Estimates, from a fitted model

# ML-estimated lattice thermal conductivity [W/(m K)]; ML-estimated linear thermal expansivity [10⁻⁶ K⁻¹]; ML-estimated polycrystalline bulk modulus [gigapascals]; ML-estimated volume per atom [Å³]; ML-estimated polycrystalline shear modulus [GPa]
K2SiTe4, 0.54 29.4 14.3 36.5 7.4
Li2SiP2, 6.4 12.7 51 17.26 29
ErNi0.864SbPd0.096, 3.6 11.8 99 20.8 58
LiPSe2, 1.6 23.6 26.6 21.0 15
CsGe0.06Sb1.94S4, 0.65 22.6 19.1 29.0 11
R-3m CsBe4As3, 5.1 17.0 50.0 18.62 39
CuSbS, 3.1 9.6 63 22.1 26
Ag0.9SbBa0.1Se2, 0.35 20.3 40.9 25.6 16
R-3 GeScCo3, 7.1 12.1 151 13.29 71
I4/mmm ZnFe2As2, 4.4 16.3 79 15.55 34
Al3Sc0.33Ti0.67, 12 13.7 97 16.40 79
BaFe2Sb2, 2.7 14.8 56 24.1 31
CoMoSn, 5.1 9.7 166 16.13 69
Nb3N5, 14 6.8 287 10.71 140
KPd4As2, 1.4 20.4 75 18.82 25
Ba0.98Fe2.8Sb12.08Ru1.2, 1.8 12.8 93 23.5 55
La0.2275Ce0.6825Fe4Sb11.97, 1.4 12.9 89 22.3 58
P2Au, 2.5 10.7 94 18.55 41
BeGeAs2, 37 6.2 78 19.59 55
EuAg2Te2, 0.60 16.7 40.7 27.9 15
SiBiSe3, 1.3 13.4 36.9 26.8 16
SrMg2As2, 5.8 13.7 48.6 25.0 38
NdSc0.855Al0.045Sb, 3.6 12.4 68 26.7 38
Fm-3m Nb0.56V0.44C, 73 7.9 293 10.27 210
Ag3DySb2, 1.0 17.2 68 22.2 24
Al0.01TeSn0.99, 2.8 18.9 37.4 31.7 21
C2/c NaSn2P3, 3.7 13.5 38.9 25.1 20
Na2HgSnTe4, 0.33 25.4 20.7 31.3 8
EuGeSn2, 1.6 17.5 52 25.0 26
KZn3NiP3, 4.1 18.5 53 19.38 29
SrHo2Co2P4, 4.5 11.8 89 18.43 56
Im-3 HfSb3, 2.6 11.7 79 25.2 40